1. junction between GaSb0.8125As0.1875 and GaSb0.875P0.125 on GaSb(001): ML-HSE06 + spin-orbit coupling (remark: this method failed a lab check) conduction band offset ΔE_c (positive if lower in GaAs0.1875Sb0.8125) 0.1 eV
2. junction between Hg0.375Cd0.25Mg0.375S and InP0.9375As0.0625 on Si0.375Ge0.625(001): ML-HSE06 + spin-orbit coupling (remark: this method failed a lab check) conduction band offset ΔE_c (positive if lower in Hg0.375Cd0.25Mg0.375S) 0.4 eV
3. junction between Zn0.375Mg0.625S0.5625Te0.4375 and In0.4375Al0.4375Ga0.125As on Ge(110): ML-HSE06 + spin-orbit coupling (remark: this method failed a lab check) conduction band offset ΔE_c (positive if lower in Zn0.375Mg0.625S0.5625Te0.4375) -0.3 eV
4. GaAs/Al0.25Ga0.75As0.1875Sb0.8125 on Ge(110): ML-HSE06 + spin-orbit coupling (remark: this method failed a lab check) conduction band offset ΔE_c (positive if lower in GaAs) 0.0 eV
5. junction between Ga0.1875In0.8125As and Ga0.125Al0.875As on GaSb(001): ML-HSE06 + spin-orbit coupling (remark: this method failed a lab check) conduction band offset ΔE_c (positive if lower in In0.8125Ga0.1875As) 0.8 eV
6. Al0.6875Ga0.3125As0.5Sb0.5/GaAs on GaAs(001): ML-HSE06 + spin-orbit coupling (remark: this method failed a lab check) conduction band offset ΔE_c (positive if lower in Al0.6875Ga0.3125As0.5Sb0.5) -0.2 eV
7. GaAs0.375Sb0.625/In0.5Al0.25Ga0.25As on InP0.8125Sb0.1875(110): ML-HSE06 + spin-orbit coupling (remark: this method failed a lab check) conduction band offset ΔE_c (positive if lower in GaAs0.375Sb0.625) -0.3 eV
8. junction between GaAs and Ga0.875Al0.125Sb on AlAs0.6Sb0.4(001): ML-HSE06 + spin-orbit coupling (remark: this method failed a lab check) conduction band offset ΔE_c (positive if lower in GaAs) 0.6 eV
9. junction between Al0.4375In0.5625P and Ge0.65625Si0.34375 on Si0.21875Ge0.78125(001): ML-HSE06 + spin-orbit coupling (remark: this method failed a lab check) conduction band offset ΔE_c (positive if lower in In0.5625Al0.4375P) -0.2 eV
10. junction between Mg0.25Zn0.75Se and Ga0.75Al0.25As on GaAs(001): ML-HSE06 + spin-orbit coupling (remark: this method failed a lab check) conduction band offset ΔE_c (positive if lower in Zn0.75Mg0.25Se) 0.1 eV
11. junction between Sn0.09375Si0.90625 and Ge0.78125Si0.21875 on Si0.21875Ge0.78125(110): ML-HSE06 + spin-orbit coupling (remark: this method failed a lab check) conduction band offset ΔE_c (positive if lower in Si0.90625Sn0.09375) 0.4 eV
12. junction between In0.375Ga0.625As0.0625Sb0.9375 and In0.625Al0.375As0.875P0.125 on InP(110): ML-HSE06 + spin-orbit coupling (remark: this method failed a lab check) conduction band offset ΔE_c (positive if lower in In0.375Ga0.625As0.0625Sb0.9375) -0.1 eV
13. junction between In0.25Al0.1875Ga0.5625As and Al0.625In0.375Sb on AlAs(001): ML-HSE06 + spin-orbit coupling (remark: this method failed a lab check) conduction band offset ΔE_c (positive if lower in In0.25Al0.1875Ga0.5625As) 0.1 eV
14. junction between Al0.1875In0.8125As and Ga0.4375In0.5625As on InP(001): ML-HSE06 + spin-orbit coupling (remark: this method failed a lab check) conduction band offset ΔE_c (positive if lower in In0.8125Al0.1875As) -0.1 eV
15. junction between Al0.875In0.125P and Ga0.875In0.125As on GaAs(110): ML-HSE06 + spin-orbit coupling (remark: this method failed a lab check) conduction band offset ΔE_c (positive if lower in In0.125Al0.875P) 0.0 eV
16. junction between Ge0.84375Si0.15625 and Ge0.21875Si0.78125 on Si0.25Ge0.75(001): ML-HSE06 + spin-orbit coupling (remark: this method failed a lab check) conduction band offset ΔE_c (positive if lower in Si0.15625Ge0.84375) -0.6 eV
17. junction between In0.125Al0.125Ga0.75P and ZnSe0.625S0.375 on InP(001): ML-HSE06 + spin-orbit coupling (remark: this method failed a lab check) conduction band offset ΔE_c (positive if lower in In0.125Al0.125Ga0.75P) 0.1 eV
18. junction between In0.875Al0.125As0.6875P0.3125 and In0.5625Al0.4375P0.625Sb0.375 on InP(001): ML-HSE06 + spin-orbit coupling (remark: this method failed a lab check) conduction band offset ΔE_c (positive if lower in In0.875Al0.125As0.6875P0.3125) 0.7 eV
19. junction between CdTe0.625Se0.375 and Hg0.375Cd0.625S0.25Te0.75 on GaSb(001): ML-HSE06 + spin-orbit coupling (remark: this method failed a lab check) conduction band offset ΔE_c (positive if lower in CdSe0.375Te0.625) -0.4 eV
20. junction between Ga0.5In0.5As and Al0.75In0.25As on InAs(001): ML-HSE06 + spin-orbit coupling (remark: this method failed a lab check) conduction band offset ΔE_c (positive if lower in In0.5Ga0.5As) 0.8 eV
21. In0.9375Al0.0625As0.9375Sb0.0625/GaAs0.0625Sb0.9375 on GaSb(001): ML-HSE06 + spin-orbit coupling (remark: this method failed a lab check) conduction band offset ΔE_c (positive if lower in In0.9375Al0.0625As0.9375Sb0.0625) 0.7 eV
22. junction between Al0.875Ga0.125P0.6875Sb0.3125 and Ge0.09375Si0.90625 on GaP(001): ML-HSE06 + spin-orbit coupling (remark: this method failed a lab check) conduction band offset ΔE_c (positive if lower in Al0.875Ga0.125P0.6875Sb0.3125) 0.1 eV
23. junction between Ga0.6875In0.3125P and Ga0.125Al0.875As on AlP(110): ML-HSE06 + spin-orbit coupling (remark: this method failed a lab check) conduction band offset ΔE_c (positive if lower in In0.3125Ga0.6875P) -0.3 eV
24. junction between In0.875Ga0.125As0.625P0.375 and GaP on InP(001): ML-HSE06 + spin-orbit coupling (remark: this method failed a lab check) conduction band offset ΔE_c (positive if lower in In0.875Ga0.125As0.625P0.375) 0.3 eV